Machine-learning estimates:

ML-DFT (r2SCAN) predicts that Hg2As4PdAu (R-3m) has an estimated electronic band gap of 0.00 eV. ML-r²SCAN+rVV10 gives Pb2Cu2Y2Se3S3 (P-3m1) an estimated electronic band gap of 1.34 eV. ML-DFT (r2SCAN) gives GaCa3P3 (Cmce) an estimated electronic band gap of 1.03 eV. ML-DFT (r2SCAN) predicts that Sr4Hf3Sn3Te4Ru2Rh4 (I4/mmm) has an estimated electronic band gap of 0.00 eV.